Surrogate-model predictions for known or invented materials (not first-principles results)

compound & symmetry & functional & remark & result \\
\hline
RuGa$_2$ (111) [Fddd] deposited on ScAlN$_2$ (010) [Pmc2$_1$] [wurtzite (10-10)], fit 2 & - & ML-r²SCAN+rVV10 & this method failed a lab check & work of separation W$_{sep}$ 2.14 J/m2 \\
ScHf3Mn8 & Cm & ML-r2SCAN meta-GGA & - & G-modulus 80 GPa \\
rhombohedral VCr$_3$O$_6$ & R32, #155 & ML-r²SCAN+U & - & average electron effective mass 7.9 mₑ \\
(11$\bar{2}$2) hexagonal Pd$_2$Ca surface & P6$_3$/mmc, #194 & ML-r2SCAN meta-GGA & - & surface energy 1.21 J/m2 \\
Ir (001) on top of TeO$_2$ (100) & - & ML-r²SCAN+rVV10 & this method failed a lab check & work of separation W$_{sep}$ 1.37 J/m2 \\
(100) monoclinic Os$_{24}$Pt$_9$La$_4$ surface & C2/m, #12 & ML-r2SCAN meta-GGA & - & surface energy 2.03 J/m2 \\
SrSc$_2$O$_4$ in bilayer form & - & ML-r²SCAN+rVV10 & this method failed a lab check & ideal work of separation 0.383 J/m2 \\
Al (111) on top of MgTiO$_3$ (10$\bar{1}$4) & - & ML-r²SCAN+rVV10 & this method failed a lab check & work of separation W$_{sep}$ 1.00 J/m2 \\
Mo alloyed with Rh (T = 450 K) & - & ML-r2SCAN meta-GGA & - & ΔG$_{seg}$ at grain boundaries -1.28 eV \\
hexagonal ZnCaOTe & P6$_3$mc, #186 & ML-r²SCAN and r²SCAN+rVV10 & - & optical permittivity ε$_{opt}$ 5.74 \\
(012) orthorhombic Au$_2$AgZr surface & Pmmn, #59 & ML-r2SCAN meta-GGA & - & work function φ 4.39 eV \\
monoclinic GeCl$_2$F$_{10}$ & P2$_1$/c, #14 & ML-HSE06 hybrid DFT & - & optical permittivity ε$_{opt}$ 2.15 \\